Surrogate-model predictions

corundum Al2O3 (R-3c, no. 167), N diffusing interstitially, -1 charge state by ML-estimated DFT-HSE06 -> migration barrier 2 eV
zinc-blende CdTe (F-43m, no. 216), W diffusing interstitially, +1 charge state by ML-predicted DFT-r2SCAN -> migration barrier 0.91 eV
diamond-cubic C (Fd-3m, no. 227), W diffusing interstitially, +1 charge state by ML-predicted DFT-HSE06 -> migration barrier 3.12 eV
monoclinic ZrO2 (P21/c, no. 14), Ta diffusing interstitially, +3 charge state by ML-estimated DFT-r2SCAN -> migration barrier 2.45 eV
rutile TiO2 (P42/mnm, no. 136), vanadium diffusing interstitially, +2 charge state by surrogate DFT-r2SCAN -> migration barrier 1.44 eV
wurtzite AlN (P63mc, no. 186), B diffusing interstitially, +1 charge state by ML-DFT-r2SCAN -> migration barrier 1.24 eV
zinc-blende ZnS (F-43m, no. 216), Ta diffusing interstitially, +1 charge state by ML-estimated DFT-r2SCAN -> migration barrier 1.19 eV
4H-SiC (P63mc, no. 186), vanadium diffusing interstitially, neutral by estimated DFT-HSE06 -> migration barrier 2.82 eV
GaP (F-43m), Mn migration by the interstitial mechanism, zinc-blende, charge +2 by estimated DFT-r2SCAN -> migration barrier 0.85 eV
InP (F-43m), Mn migration by the interstitial mechanism, zinc-blende, charge 0 by surrogate DFT-r2SCAN -> migration barrier 0.63 eV
fluorite-type CoSi2 (Fm-3m, no. 225), vacancy-assisted diffusion of substitutional In on Si sites by surrogate DFT-r2SCAN -> migration barrier 2.25 eV
bixbyite In2O3 (Ia-3, no. 206), Ti diffusing interstitially, +3 charge state by ML-predicted DFT-r2SCAN -> migration barrier 1.45 eV
AlAs (F-43m), Si migration by the interstitial mechanism, zinc-blende, charge +4 by estimated DFT-r2SCAN -> migration barrier 1.95 eV
orthorhombic YF3 (Pnma, no. 62), Ta diffusing interstitially, +3 charge state by estimated DFT-HSE06 -> migration barrier 1.95 eV
rhombohedral YOF (R-3m, no. 166), Ti diffusing interstitially, +2 charge state by ML-estimated DFT-r2SCAN -> migration barrier 1.93 eV
LaAlO3 (R-3c), As migration by the interstitial mechanism, rhombohedral, charge -1 by estimated DFT-r2SCAN -> migration barrier 0.96 eV